{"compound": "Sm3Au3Bi4", "space_group": "I-43d", "system": "Tm on Sm's site", "method": "ML-HSE06", "remark": "further charges may be stable; 4f levels left out", "E(1+/0) - E_VBM [eV]": 0.01}
{"compound": "hexagonal Ag₂HfO₃", "space_group": "P6₃cm", "system": "neutral vacancy on the Ag sublattice, Ag-rich regime", "method": "ML-r2SCAN", "formation energy [eV]": 0.78}
{"compound": "Rh3B2", "space_group": "R-3c", "method": "ML-r2SCAN", "ħω_p [eV]": 4.48}
{"compound": "monoclinic Y₆AsTe₂Se₃", "space_group": "C2/m", "system": "neutral vacancy on the Se sublattice, Se-rich regime", "method": "ML-r2SCAN", "formation energy [eV]": 4.57}
{"compound": "Si2CNF", "space_group": "P3m1", "method": "ML-r2SCAN", "estimated VBM–CBM gap [eV]": 3.24}
{"compound": "trigonal CuYP₂Se₆", "space_group": "P3̄1c", "system": "vacancy on the Y sublattice", "method": "ML-HSE06", "remark": "further charges may be stable", "E(0/1-) - E_VBM [eV]": 0.49}
{"compound": "K₂MgH₄ (001)/trigonal GeO₂ (011̄1), lattice match 2", "method": "ML-r²SCAN+rVV10", "remark": "this method failed a lab check", "ideal work of separation (W_sep) [J/m^2]": 1.25}
{"compound": "monoclinic TlBiCl₄", "space_group": "C2/c", "method": "ML-r²SCAN+rVV10", "hole effective mass [m_e]": 1.94}
{"compound": "monoclinic LiIr₂Hg", "space_group": "P2₁", "system": "(111) surface plane", "method": "ML-r2SCAN", "surface energy [J/m^2]": 1.22}
{"compound": "trigonal LaInTeO₆", "space_group": "P312", "system": "(0001) surface plane, from the bulk band edges", "method": "ML-HSE06", "ionization potential [eV]": 6.11}
{"compound": "Ca2GaFe2CoRe2B4", "space_group": "P-1", "method": "ML-r2SCAN", "modulus of elasticity in shear [GPa]": 75}
{"compound": "tetragonal PbSnS₂", "space_group": "P4/mmm", "system": "migration of the S vacancy, ion charge: -2, path: the easiest", "method": "ML-r²SCAN+rVV10 on a learned potential's paths", "activation energy for migration [eV]": 0.92}
{"compound": "CaNiIrGe2", "space_group": "I-4m2", "method": "ML-r2SCAN", "formation enthalpy [eV atom⁻¹]": -0.62}
{"compound": "K2SbYTe4", "space_group": "P2/m", "method": "ML-r²SCAN+rVV10", "hole effective mass [m_e]": 0.75}
{"compound": "a-Ge₁₄.₈Te₁₄.₅Mg₆O₆₄.₇", "method": "ML-r²SCAN+rVV10", "remark": "a learned potential made the glass", "per-atom formation energy [eV atom⁻¹]": -1.62}
{"compound": "VCoSi on CdS(0001)", "method": "ML-r²SCAN with HSE06 band edges", "remark": "this method failed a lab check", "barrier height ΦBn [eV]": -0.11}
{"compound": "K4FeTe3", "space_group": "C2/m", "system": "(110) surface", "method": "ML-r2SCAN", "ionization potential [eV]": 3.16}
{"compound": "ScGa2", "space_group": "Imma", "system": "(103) surface", "method": "ML-r2SCAN", "work function φ [eV]": 4.11}
{"compound": "rhombohedral Lu₄Ge₃S₁₂", "space_group": "R3c", "method": "ML-r2SCAN", "ion-clamped dielectric constant": 5.90}
{"compound": "MgGeO₃ (110) on RuAl₂ (111)", "method": "ML-r²SCAN+rVV10 with HSE06 band edges", "valence band step from RuAl₂ to MgGeO₃ [eV]": -4.65}
{"compound": "orthorhombic SrLa₁₆Mg₇Te₄O₂₈", "space_group": "Pbcm", "system": "300 K", "method": "ML-r2SCAN", "κL (isotopically pure) [W/mK]": 2.41}
{"compound": "orthorhombic MnZn₂Te₃", "space_group": "Pnma", "method": "ML-r²SCAN+rVV10", "me* [m_e]": 1.18}
{"compound": "Fd-3m MgAl2O4(110) on Fdd2 Au2O3(010)", "method": "ML-r²SCAN+rVV10 with HSE06 band edges", "valence band step from Au₂O₃ to MgAl₂O₄ [eV]": -0.81}
{"compound": "monoclinic LiAc₂BiO₆", "space_group": "C2/m", "method": "ML-r2SCAN", "me* [m_e]": 0.70}
{"compound": "Ag (111) on SrF₂ (111), lattice match 2", "method": "ML-r²SCAN+rVV10 with HSE06 band edges", "remark": "this method failed a lab check", "barrier height ΦBn [eV]": 3.47}
{"compound": "orthorhombic SnTaV₂O₈", "space_group": "Cmmm", "method": "ML-r²SCAN+U", "bulk modulus B0 [GPa]": 233}
{"compound": "(Nb,Be)Ox-inserted amorphous SiO₂/HfO₂ (inserted cations: 75% Nb, 25% Be)", "method": "ML-r2SCAN", "remark": "a learned potential made the glass; this method failed a lab check; the HfO2 is largely crystalline", "ΔVth [V]": -0.119}
{"compound": "Ti4GeSi3", "space_group": "P21/m", "system": "Ge and Si on each other's sites, charge: 0", "method": "ML-r2SCAN", "ΔE for site exchange of a nearby atom pair [eV]": 0.00}
{"compound": "SiO₂ (100) (P4₁2₁2) on TaON (100)", "method": "ML-r²SCAN+rVV10 with HSE06 band edges", "valence band step from TaON to SiO₂ [eV]": -1.61}
{"compound": "SrSn0.75Ti0.25O3/KTa0.5Sb0.5O3 on K0.5Na0.5NbO3(001)", "method": "an ML model of a dielectric-dependent hybrid+SOC", "remark": "this method failed a lab check", "valence band step from KTa₀.₅Sb₀.₅O₃ to SrSn₀.₇₅Ti₀.₂₅O₃ [eV]": 0.18}
{"compound": "CaCN₂ (011̄2) on SnO₂ (110)", "method": "ML-r²SCAN+rVV10 with HSE06 band edges", "valence band step from SnO₂ to CaCN₂ [eV]": 1.90}
{"compound": "orthorhombic Ni₃AuZn₄", "space_group": "Pmmm", "method": "ML-r2SCAN", "estimated VBM–CBM gap [eV]": 0.00}